ScBO3 (R32); ML-r2SCAN+U and HSE06; total (electronic + ionic) dielectric constant 11.8
AgCuSe (P1̄); ML-r2SCAN+rVV10, quasi-harmonic to first order; direction-averaged linear expansion coefficient αL(300 K) computed with the r2SCAN functional 20.0 ×10⁻⁶ K⁻¹
CaInSe2 (P4/mmm), (103) surface; ML-RPBE; RPBE Ead(OH) -0.02 eV
Y₄Sn₂Ge₃Pd₈ (P6̄m2); ML-r2SCAN; estimated band gap 0.00 eV
SnS (Pnma), substitutional lithium impurity at the tin site (Li_Sn), in the growth limit that most favours this defect; ML-r2SCAN+rVV10 with HSE06 band edges (remark: further charges may be stable); formation energy (EF = Eg/2) 0.34 eV
La₂PdSiO₆ (P2₁/c); ML-r2SCAN; shear modulus of elasticity 57 GPa
Sr₃₅Sc₁₀Zn₂In₂₈Rh (P4/nmm); ML-r2SCAN; bulk modulus K 31.1 GPa
Mg6Ag3B10MoC (P-3m1); ML-r2SCAN; resistivity ρ at 300 K 14.8 micro-ohm cm
ScZrTaO₆ (P4₂nm), substitutional gold impurity at the tantalum site (Au_Ta), in the growth limit that most favours this defect; ML-r2SCAN with HSE06 band edges (remark: further charges may be stable); formation energy (EF = Eg/2) 2.30 eV
NaLiSiB₃ (P6₃mc), substitutional aluminum impurity at the boron site (Al_B); ML-r2SCAN with HSE06 band edges (remark: further charges may be stable); (+1/0) thermodynamic transition level above the valence band edge 0.51 eV
Sr₄Ta₂PbO₁₁(11̄0) surface (P1̄); ML-r2SCAN; VBM depth below vacuum 5.37 eV
HfCrSn₂ (Cmcm); ML-r2SCAN; shear modulus of elasticity 43.0 GPa